Output of a DFT surrogate (not first-principles results).

| Compound | Symmetry | Functional | Remark | Estimated bandgap energy [eV] |
|---|---|---|---|---|
| Ba₂CeBiTi₆ | P2₁/c, monoclinic | ML-DFT-HSE06 | - | 0.00 |
| LiCaIrH₆ | P-43m, cubic | ML-DFT-HSE06 | - | 4.74 |
| In₂ZrS₅ | Fddd, orthorhombic | ML-DFT-HSE06 | - | 1.79 |
| MgCo₃Ni₄O₁₂ | P1, triclinic | ML-DFT-HSE06 | - | 1.56 |
| KGaGe₄Se₁₀ | I-4, tetragonal | ML-DFT-HSE06 | - | 2.77 |
| Cs12ZrCd4Sn2O16 | C2 | ML-DFT-HSE06 | - | 3.25 |
| BaTa2O6 | P4/m | ML-DD-RSH-CAM with spin-orbit coupling | - | 5.20 |
| K₅ReO₆ | C2/m, monoclinic | ML-DFT-HSE06 | - | 3.67 |
| Sb2AsN | R3m | ML-DFT-HSE06 | - | 0.13 |
| Sr₅Y₆O₁₄ | Cmc2₁, orthorhombic | ML-DFT-HSE06 | - | 4.81 |
| CsKZn₂As₂ | P-3m1, trigonal | ML-DFT-HSE06 | - | 1.21 |
| CrSm(PO₄)₂ | Cmc2₁, orthorhombic | ML-DFT-HSE06 | 4f levels left out | 4.69 |
| Na₈Al₆Si₆O₂₄Se | P23, cubic | ML-DFT-HSE06 | - | 4.71 |
| VTeF | P-1, triclinic | ML-DFT-HSE06 | - | 0.11 |
| C₁₆Li₁₄P₂NiO₅ | P-1, triclinic | ML-DFT-HSE06 | - | 1.31 |
| Bi12NiCu11O48 | Cmmm | ML-DFT-HSE06 | - | 0.03 |